formula; symmetry; case; method; remark; result
monoclinic Cu2SiSe3(010) with a cubic Ar(110) overlayer; -; -; ML-r2SCAN+rVV10 with HSE06 band edges; -; hole barrier from Ar into Cu2SiSe3 -5.5 eV
amorphous Hf0.85Ta0.08La0.07Ox; -; -; ML-r2SCAN with HSE06's shift; "a learned potential made the glass; this method failed a lab check"; predicted optical band gap (Tauc) 5.2 eV
ZrSeS; P-3m1; Gd on Zr's site; ML-r2SCAN with HSE06 band edges; "further charges may be stable; 4f levels left out"; ε(0/−) − E_v 0.0 eV
amorphous magnesium-carbon (75 at.% Mg and 25 at.% C, 2.315 g/cm3); -; -; ML-r2SCAN+rVV10; a learned potential made the glass; formation energy per atom (E_form) 0.2 eV atom⁻¹
amorphous Te0.87Ge0.08Al0.05; -; -; ML-r2SCAN+rVV10; a learned potential made the glass; ρ 5.5 g/cm^3
lead; I41/amd; dilute Al solute; ML-r2SCAN meta-GGA; -; heat of solution ΔH_sol from the pure element 0.5 eV
orthorhombic Al4CO4(110)/monoclinic CuNbO3(021) junction; -; -; ML-r2SCAN+rVV10; this method failed a lab check; work of interfacial separation 1.4 J m⁻²
CaGdGaO4; Pnma; -; ML-r2SCAN meta-GGA; -; effective mass (holes) 4 m0
thallium; R-3m; dilute Mo solute; ML-r2SCAN+rVV10; -; heat of solution ΔH_sol from the pure element 3.0 eV
RuPd9Sb2; P4/mmm; -; ML-r2SCAN meta-GGA; -; predicted energy gap 0.0 eV
junction between GaAs and In0.5625Al0.4375As0.125P0.875, coherently strained to (110)-oriented GaAs; -; -; ML-HSE06 + SOC; this method failed a lab check; hole barrier from GaAs into In0.5625Al0.4375As0.125P0.875 0.6 eV
interface between amorphous Zr0.9Er0.1Se1.67N0.19 and GaN; -; -; ML-r2SCAN with hybrid band edges; "a learned potential made the glass; this method failed a lab check; 4f levels left out"; conduction band offset (CBO, Zr0.9Er0.1Se1.67N0.19 relative to GaN) 0.7 eV
calcium molybdate; I41/a; substitutional Tb impurity at the Ca site (TbCa); ML-r2SCAN with HSE06 band edges; "further charges may be stable; 4f levels left out"; ε(+/0) − E_v 4.0 eV
junction between AgTa0.5Nb0.5O3 and LaAl0.75Sc0.25O3, coherently strained to (001)-oriented LaInO3; -; -; an ML model of a dielectric-dependent hybrid + SOC; this method failed a lab check; hole barrier from AgTa0.5Nb0.5O3 into LaAl0.75Sc0.25O3 0.6 eV
cadmium diphosphide; P43212; substitutional C impurity at the P site (CP); ML-DD-RSH-CAM; further charges may be stable; ε(0/−) − E_v 0.6 eV
ZnIn2NF5; Pmn21; -; ML-r2SCAN+rVV10; -; electron effective mass 0.3 m0
CsLuS2; P-1; -; ML-r2SCAN+rVV10; without LO-TO splitting; highest Γ-point phonon frequency 292 1/cm
Ti3SnN2(21-30) surface; P63/mmc; -; ML-r2SCAN meta-GGA; -; E_vac − E_F 3.4 eV
crystalline TaZr on amorphous SiO2; -; -; ML-r2SCAN meta-GGA; "a learned potential made the glass; this method failed a lab check"; EWF 3.7 eV
ScPd on α-Ga2O3(0001); -; -; ML-r2SCAN meta-GGA; -; areal energy density of the interface -4.0 J m⁻²
SrIrAs; I41md; neutral As vacancy, As-rich; ML-r2SCAN meta-GGA; -; formation energy 3.4 eV
NdSnO3; P4/mmm; -; ML-r2SCAN+U and HSE06; -; ion-clamped dielectric constant 4.6
rubidium indium diselenide; I-42d; -; ML-r2SCAN+rVV10; -; compression modulus 23 GPa
KBiMgS3(0 0 1) surface; P21/m; from the bulk band edges; ML-HSE06 hybrid DFT; -; ionization energy 5.0 eV